Machine-learning estimates, not calculations

Q: What does ML-estimated r2SCAN+rVV10 give for Ge3N4(10-10) [P31c] grown on LaCuOS(001) [P4/nmm]?
A: The work of interfacial separation is 2.1 J/m^2.

Task: estimate the ML-estimated r2SCAN+rVV10 result for La2O3(0001) [P-3m1] grown on SiO2(10-11) [P3221].
Answer: work of interfacial separation 2.9 J/m^2

Q: What does ML-estimated r2SCAN+rVV10 give for NiSb(10-10) [P63/mmc] grown on MnPd(001) [P4/mmm]?
A: The work of interfacial separation is 2.6 J/m^2.

Q: What does ML-estimated r2SCAN+rVV10 give for VN(100) [Fm-3m] grown on Si(100) [Fd-3m] (remark: this method failed a lab check: work of separation)?
A: The work of interfacial separation is 1.6 J/m^2.

Task: estimate the ML-estimated r2SCAN+rVV10 result for ZrAl3(101) [I4/mmm] grown on TaN(11-20) [P-62m].
Answer: work of interfacial separation 2.7 J/m^2

Task: estimate the ML-estimated r2SCAN+rVV10 result for Mg(0001) on Al-ended V2AlC(0001) (211 MAX structure) (remark: this method has passed no lab check, and failed one on pairs that react).
Answer: work of separation (WoS) 1.7 J/m^2

Task: estimate the ML-estimated r2SCAN+rVV10 result for Pt(110) [Fm-3m] grown on Si2N2O(110) [Cmc21] (remark: this method failed a lab check: work of separation).
Answer: work of interfacial separation 2.1 J/m^2

Task: estimate the ML-estimated r2SCAN+rVV10 result for AgGaTe2(110) [I-42d] grown on Rb2PtS2(001) [Immm].
Answer: work of interfacial separation 0.3 J/m^2

Q: What does ML-estimated r2SCAN+rVV10 give for Ti5Si3(10-10) [P63/mcm] grown on TiSe(10-10) [P63/mmc]?
A: The work of interfacial separation is 2.6 J/m^2.

Task: estimate the ML-estimated r2SCAN+rVV10 result for YSi2(001) [I41/amd] grown on Mn3Ga(001) [I4/mmm].
Answer: work of interfacial separation 3.8 J/m^2

Q: What does ML-estimated r2SCAN+rVV10 give for WSi2(101) [I4/mmm] grown on As(0001) [R-3m]?
A: The work of interfacial separation is 1.1 J/m^2.

Task: estimate the ML-estimated r2SCAN+rVV10 result for I4/mmm MoSi2(101) on P4/nmm LaSF(001) (remark: this method failed a lab check: work of separation).
Answer: work of interfacial separation 0.9 J/m^2

Task: estimate the ML-estimated r2SCAN+rVV10 result for Pt(110) [Fm-3m] grown on Ta2Si(211) [I4/mcm].
Answer: work of interfacial separation 5.3 J/m^2

Task: estimate the ML-estimated r2SCAN+rVV10 result for WN(10-10) [P-6m2] grown on NdOCl(001) [P4/nmm] (remark: this method failed a lab check: work of separation).
Answer: work of interfacial separation 0.4 J/m^2

Task: estimate the ML-estimated r2SCAN+rVV10 result for Mo3Te4(10-11) [R-3] grown on FeNi3(110) [Pm-3m].
Answer: work of interfacial separation 1.8 J/m^2

Task: estimate the ML-estimated r2SCAN+rVV10 result for Ti5Al2C3(0001) [R-3m] grown on Zr5Si3(10-10) [P63/mcm].
Answer: work of interfacial separation 4 J/m^2

Q: What does ML-estimated r2SCAN+rVV10 give for Mg2SiO4(101) [Pnma] grown on YNbO4(010) [C2/c]?
A: The work of interfacial separation is 1 J/m^2.

Q: What does ML-estimated r2SCAN+rVV10 give for Ba3SnO(110) [Pm-3m] grown on ScGe(001) [Cmcm]?
A: The work of interfacial separation is 0.8 J/m^2.

Q: What does ML-estimated r2SCAN+rVV10 give for ZrGe2(001) [Cmcm] grown on MgAg(110) [Pm-3m]?
A: The work of interfacial separation is 1.7 J/m^2.

Task: estimate the ML-estimated r2SCAN+rVV10 result for V3Ge(110) [Pm-3n] grown on Co2MnGe(100) [Fm-3m].
Answer: work of interfacial separation 5.5 J/m^2

Task: estimate the ML-estimated r2SCAN+rVV10 result for ScRh3(110) [Pm-3m] grown on Ag(110) [Fm-3m].
Answer: work of interfacial separation 3.4 J/m^2

Task: estimate the ML-estimated r2SCAN+rVV10 result for NdZn(111) [Pm-3m] grown on Fe3C(010) [Pnma].
Answer: work of interfacial separation 3.1 J/m^2

Q: What does ML-estimated r2SCAN+rVV10 give for YB12(110) [Fm-3m] grown on Pd(111) [Fm-3m]?
A: The work of interfacial separation is 4 J/m^2.

Q: What does ML-estimated r2SCAN+rVV10 give for I4/mmm TiGa3(112) on Fd-3m YIr2(110)?
A: The work of interfacial separation is 3.7 J/m^2.